Neural-network predictions for real and hypothetical materials

Formula  Space group  System  Functional  Remark  Result
InGaAs (In content 50%)–InAlAs (In content 75%) heterointerface, coherently strained to (001)-oriented InP  -  -  ML-HSE06+SOC  this method failed a lab check  hole barrier from the first layer into the second 0.07 eV
Rb₂NiSe₂  Immm  -  ML-r²SCAN+rVV10  -  mean electron mass 0.93 m_e
2L-TaTe₄Cl  -  -  ML-r²SCAN+rVV10  this method failed a lab check  work of separation 0.308 J/m²
Ti₃CuIrS₃O₁₇  P-1  vacancy-mediated Cu self-diffusion, ion charge: 1, path: the easiest  ML-r²SCAN on a learned potential's paths  -  migration barrier 1.14 eV
P4/mmm TaRu(101) on F-43m ZnS(110)  -  -  ML-r²SCAN+rVV10  this method failed a lab check  work of separation 2.05 J/m²
Sr7Pd3  P63mc  -  ML-r²SCAN  -  estimated band gap 0.00 eV
RhSb on GaN(0001)  -  -  ML-r²SCAN  -  interface energy 1.70 J/m²
Mg2O(OH)2  P-3m1  interstitial F, in the growth that favours it most  ML-r²SCAN with HSE06 band edges  further charges may be stable  formation energy with Fermi level in mid gap 1.96 eV
Nd₁₂AlIn₃Fe₄S₂₈  R-3  -  ML-r²SCAN  -  shear modulus 29.7 GPa
ferroelectric orthorhombic ZrO₂(110)/SrTiO₃(100)  -  -  ML-r²SCAN+rVV10  this method failed a lab check  work of separation 2.19 J/m²
Zr₂Rh on an InGaAs₂(001) substrate  -  -  ML-r²SCAN with HSE06 band edges  this method failed a lab check  electron barrier -0.19 eV
melt-quenched amorphous B₀.₈₄N₀.₁₆ (density 2.422 g/cm³)  -  -  ML-r²SCAN+rVV10  a learned potential made the glass  Young's modulus 335 GPa
CuAu(101) on a CeO₂(111) substrate  -  -  ML-r²SCAN+rVV10 with HSE06 band edges  -  electron barrier 0.86 eV
KMgH₃(110) on a ScAlN₂(110) [wurtzite (10-10)] substrate, fit 2  -  -  ML-r²SCAN+rVV10 with HSE06 band edges  -  valence offset (film less substrate) -0.53 eV
amorphous Sc45Si33Ti22  -  -  ML-r²SCAN  a learned potential made the glass  density 3.53 g/cm³
Pb₄CdF₁₀  R-3m  at a temperature of 300 K  ML-r²SCAN  -  isotopically pure lattice thermal conductivity 1.16 W/(m K)
bilayer GeBi2Te4  -  -  ML-r²SCAN+rVV10  this method failed a lab check  work of separation 0.314 J/m²
Ac₂Ir  Pnma  point defect Vac_Ir⁰, Ir-rich conditions  ML-r²SCAN  -  defect formation energy 2.19 eV
Ca₃Mg₂Si₅N₁₀  Pmc2₁  point defect Vac_N⁰, N-rich conditions  ML-r²SCAN  -  defect formation energy 4.42 eV
Sn2Sb4O9  P42/m  -  ML-r²SCAN+U  -  shear modulus 14.3 GPa
ReCuSb₂  P3m1  -  ML-r²SCAN, quasi-harmonic to first order  -  mean linear thermal expansion at 300 K by r2SCAN 9.5 10⁻⁶/K
In0.375Ga0.625As0.4375Sb0.5625/InAs on InAs(110)  -  -  ML-HSE06+SOC  this method failed a lab check  electron barrier from the first layer into the second -0.41 eV
Ag₂GaAlTe₄ (102)  I-4  -  ML-r²SCAN  -  surface energy 0.34 J/m2
melt-quenched amorphous Ge₀.₁₅Te₀.₃₂Se₀.₅₃  -  -  ML-r²SCAN with HSE06's shift  a learned potential made the glass; this method failed a lab check  estimated Tauc gap 1.09 eV